These calculated values have been blurred a little, so none is exact.

Going by approximate r2SCAN meta-GGA, the ΔG_seg (bulk → GB) for the Ag host with S solute at T = 500 K should be -0.45 eV.
Based on approximate r2SCAN meta-GGA, the per-defect segregation energy for Co Σ11(113) GB + N_i (site 1) + Si_Co (tight site) in a ×2 cell is estimated at -0.04 eV.
In the case of a vacancy of Al next to a vacancy of O in θ-Al2O3 (C2/m), the association energy (isolated defects minus complex) for neutral pair from neutral constituents from approximate HSE06 hybrid DFT is about 7.0 eV.
Estimated association energy (isolated defects minus complex) for EF at midgap for the Mo_In–F_O pair in cubic indium sesquioxide (approximate HSE06 hybrid DFT): -1.0 eV.
In this work, the conduction band step from the substrate to the film for the orthorhombic Ag2BaSnS4 (001)/tetragonal Zr3GeO8 (001) heterojunction at the approximate r2SCAN+rVV10 with HSE06 band edges level is about -0.8 eV.
In approximate HSE06 hybrid DFT, the energy of the substitutional solute deep inside the Si region, relative to the primary interface site associated with P in place of Ge or Si at the interface of Si0.5Ge0.5 on Si(110) (1.19×10¹⁴ per cm²) (remark: the alloy is an ordered stand-in) is 0.0 eV.
We report the approximate HSE06 hybrid DFT 3D migration barrier for Si-vacancy-assisted migration of Si-site Se in 3C-carborundum (+1 charge state, unpaired electrons: 1) as 6.77 eV.
Approximate HSE06 hybrid DFT puts the metastable (1−/2−) CTL below the CBM for the Sr_Hf–Ba_Hf pair in m-hafnium dioxide at about 4.2 eV.
Next is the Vac_B–C_N pair in c-boron nitride (remark: C_N–v_B can rearrange into a lower defect), where approximate r2SCAN meta-GGA puts the (1−/2−) CTL above the VBM at about 2.0 eV.
Checked the approximate PBE0 acceptor ionization energy (0/1−) for O vacancy in monoclinic ZrO2 (P21/c) and got 4.99 eV.
With approximate r2SCAN meta-GGA, the interface segregation energy E_seg with respect to bulk Si for substitutional Tl on Ge or Si sites at the Ge/Si(111) interface (1.95 × 10¹⁴ atoms per square centimeter) is -0.3 eV.
Evaluating the valence band step from the top layer to the bottom layer for a WTeSe/GeSe heterobilayer (remark: this method failed a lab check: barrier for holes) with approximate r2SCAN+rVV10 with HSE06 band edges gives about 0.2 eV.
For phosphorene on MoSi2N4, approximate r2SCAN+rVV10 with HSE06 band edges gives the conduction band step from the bottom layer to the top layer as 0.29 eV.
The approximate HSE06 hybrid DFT functional places the association energy (isolated defects minus complex) for neutral pair from neutral constituents for the F_i–Sn_Ge pair in zinc-blende SiGe (ordered alloy) (remark: Sn_Ge–F_i(0) may not be converged; Sn_Ge(0) can rearrange into a lower defect; F_i can rearrange into a lower defect) at about -0.25 eV.
The approximate HSE06 with spin–orbit coupling data give the impurity segregation energy from the bulk for substitutional In on Ge site 4, coordinated by 1 Ti, 1 Ge and 3 Si, in atomic layer 3 of the Si0.5Ge0.5/amorphous Ti0.33(Si,Ge)0.67 interface (sample 4) as -0.78 eV.
Approximate r2SCAN+rVV10 with HSE06 band edges | F-43m BN(110) on Pnma ScAlO3(001) | conduction band step from the substrate to the film | 0.87 eV
